Task: estimate the ML-r²SCAN result for triclinic K3RbKr4F12 (space group P-1, triclinic).
Answer: cell volume per atom 19.6 Å³ per atom

Task: estimate the ML-r²SCAN result for BaLaCo2O5 (space group Fdd2).
Answer: cell volume per atom 13.4 Å³ per atom

Q: What does ML-r2SCAN+rVV10 give for Ca5V2As5F (space group Cmcm)?
A: The cell volume per atom is 22.5 Å³ per atom.

Task: estimate the ML-r2SCAN+rVV10 result for CsTl2BSe3 (space group P21/m).
Answer: cell volume per atom 30.9 Å³ per atom

Q: What does ML-r²SCAN give for orthorhombic CaNiNb2N4 (space group Cmcm, orthorhombic)?
A: The cell volume per atom is 11.2 Å³ per atom.

Task: estimate the ML-r²SCAN result for triclinic Ba7YbAgP7 (space group P-1, triclinic).
Answer: cell volume per atom 30.8 Å³ per atom

Task: estimate the ML-r2SCAN+rVV10 result for monoclinic Pt2GaS5F (space group Pm, monoclinic).
Answer: cell volume per atom 18.5 Å³ per atom

Task: estimate the ML-r2SCAN+rVV10 result for NbSnPO6 (space group P-31c).
Answer: cell volume per atom 13.1 Å³ per atom

Q: What does ML-r²SCAN give for orthorhombic Ir14AgS (space group Amm2, orthorhombic)?
A: The cell volume per atom is 14.7 Å³ per atom.

Q: What does ML-r2SCAN+rVV10 give for Rb2Np3Pb3Br6Cl17 (space group C2)?
A: The cell volume per atom is 33.4 Å³ per atom.

Q: What does ML-r2SCANh give for tetragonal CoAl2Si2 (space group I4/mmm, tetragonal)?
A: The cell volume per atom is 14.1 Å³ per atom.

Task: estimate the ML-r2SCAN+rVV10 result for Ta2FeCoSnSb (space group R3m).
Answer: cell volume per atom 17.2 Å³ per atom